| Formula | Symmetry | Case | Functional | Remark | Result |
|---|---|---|---|---|---|
| InAs$_{1-x}$P$_x$ (x = 0.3125)/In$_x$Al$_{1-x}$As (x = 0.4375) grown on InP(110) | - | - | ML-HSE06+SOC | this method failed a lab check | conduction-band edge of In$_{0.4375}$Al$_{0.5625}$As above that of InAs$_{0.6875}$P$_{0.3125}$ 0.54 eV |
| (Hf$_{0.53}$Ti$_{0.4}$Si$_{0.07}$)O$_2$ glass | - | - | ML-r2SCAN meta-GGA | a learned potential made the glass | static k value 20.6 |
| Pt$_2$Zn | I4/mmm, No. 139 | - | ML-r2SCAN meta-GGA | - | modulus of elasticity in shear 72 GPa |
| CO (110) | Pmn2$_1$, No. 31 | - | ML-r2SCAN+rVV10 | - | surface energy γ 0.14 J/m² |
| gallium-germanium-selenium glass (16 at.% Ga, 58 at.% Ge and 26 at.% Se) | - | - | ML-r2SCAN+rVV10 | a learned potential made the glass | E 66 GPa |
| Ge$_6$Ta$_5$C$_{10}$O$_2$ (01$\bar{1}$2) | P$\bar{3}$m1, No. 164 | - | ML-r2SCAN meta-GGA | - | E$_{vac}$ − E$_F$ 4.59 eV |
| CdGa2Se4 | I-4 | (100) surface | ML-r2SCAN meta-GGA | - | surface energy γ 0.51 J/m² |
| CePtSn | P6$_3$mc, No. 186 | - | ML-r2SCAN meta-GGA | - | free-carrier plasma frequency 1.82 eV |